Surrogate-model predictions

{"compound": "orthorhombic ZnSiN₂(010)/orthorhombic AlInN₂(010) [wurtzite (10-10)] stack", "method": "ML-r²SCAN+rVV10", "work of interfacial separation [J m-2]": 2.3}
{"compound": "cubic TmAu(111)/t-HfO₂(001) stack", "method": "ML-r²SCAN+rVV10", "remark": "this method failed a lab check: work of separation", "work of interfacial separation [J m-2]": 1.8}
{"compound": "rhombohedral Ni₃Se₂(101̄1)/lorándite TlAsS₂(001) stack", "method": "ML-r²SCAN+rVV10", "remark": "this method failed a lab check: work of separation", "work of interfacial separation [J m-2]": 0.5}
{"compound": "tetragonal PdHg(110)/hexagonal La(0001) stack", "method": "ML-r²SCAN+rVV10", "work of interfacial separation [J m-2]": 2.4}